This document contains no calculations or measurements, only machine-learned estimates of what each named method would give. Some random noise has been added.

Result for the Cr(110)/NiGe(210) interface after the addition of fluorine at 0.62 monolayer coverage (remark: not checked against measurements), ML-r2SCAN level, relaxed separation work: 0.6 J m⁻².
In ML-r²SCAN+rVV10, the work of separation after relaxation associated with an interface holding 3.5 atoms/nm² of fluorine between Au(111) and SnO2(110) (remark: this method failed a lab check: a work of adhesion's change between two substrates) is 1.90 J m⁻².
Within the ML-r²SCAN+rVV10 approximation, the relaxed work of separation for W(110) on Ti5Si3(10-10) with 10.6 atoms/nm² of manganese where the two meet (remark: this method has passed no lab check, and failed one on pairs that react) takes the value 5.0 J m⁻².
The short answer is that the ML-HSE06 binding energy of the added interstitial for an interstitial titanium atom attached to the AlV cluster in diamond cubic silicon (Fd-3m) (remark: all defects neutral) is about 2.3 eV.
For an interface between a-Hf0.6Mg0.4O1.6 and Si(001) containing interstitial nickel (remark: an idealized interface; a learned potential made the glass), we find the ML-r2SCAN minimum segregation energy (interface minus semiconductor interior, at the most favourable site) to be 0.1 eV.
